ML-HSE predicts that the (001) surface of Cu2SiSn2GeS8 [P-1] (from the bulk band edges) has a valence band maximum below the vacuum level of 5.87 eV.

ML-r²SCAN+rVV10 with HSE06 band edges predicts that monolayer antimonene on Ru(11-20) (remark: this method failed a lab check) has a Φ$_{Bn}$ of 1.01 eV.

ML-r²SCAN+rVV10 predicts that amorphous B$_{0.413}$C$_{0.304}$N$_{0.283}$:H (54 at.% H, mass density 2.376 g cm⁻³) (remark: a learned potential made the glass) has an energy of formation from the elements of -0.11 eV atom⁻¹.

ML-r²SCAN predicts that SnTa$_4$O$_{12}$ [C2, No. 5] (for T = 300 K) has an isotope-pure lattice thermal conductivity (LTC) of 3.7 W m-1 K-1.

ML-HSE predicts that LaYAl$_2$O$_6$(132) [Imm2, No. 44] (from the bulk band edges) has a valence band maximum below the vacuum level of 7.52 eV.

ML-r²SCAN gives Na$_5$In$_5$Os$_2$Pb$_6$O$_6$ [P1, No. 1] a predicted bandgap of 0.00 eV.

ML-r²SCAN predicts that Ba$_4$NdYGa$_2$O$_{10}$ [Cmcm, No. 63] has an electron effective mass m* of 0.53 m_0.

ML-r²SCAN+rVV10 gives amorphous Ti$_{12.8}$Ta$_{11.5}$Al$_{8.5}$O$_{67.2}$ (remark: a learned potential made the glass) a Young's modulus (Y) of 111 GPa.